Please note that all values here are machine-learned estimates of the indicated method's results, not actual calculations or measurements. Some random noise has been added.

Evaluating the binding energy (neutral pair relative to its separate neutral parts, positive if bound) for the nearest-neighbour configuration of Se on a host lattice site and one S atom in place of a host Si atom in silicon with estimated HSE06 gives 2.1 eV.
Estimated HSE06 neutral-interstitial binding energy for an extra Pd atom between lattice sites held at the vacancy-dopant cluster Ge2V in Si (Fd-3m): 3.9 eV.
Based on estimated HSE06, the neutral complex binding energy for interstitial Ni directly beside Pt occupying one Ge site in SiGe (F-43m) is estimated at about 1.5 eV.
The entry for the defect in Ge (Fd-3m) made by adding an interstitial F atom to a dopant-vacancy complex of composition BV (remark: all defects neutral) records the estimated HSE06 interstitial trapping energy as about 2.6 eV.
Here the interstitial detachment energy (cost of moving the added interstitial far from the cluster, all species neutral) for the defect in silicon made by adding an extra Cr atom between lattice sites to a cluster of two Sn substituted next to a vacancy is given by estimated HSE06 as about 2.1 eV.
Here the pairwise binding energy for SiGe (F-43m) with N at an interstitial site sitting right next to Ag at a site normally held by Ge (remark: all defects neutral) is given by estimated HSE06 as 0.95 eV.
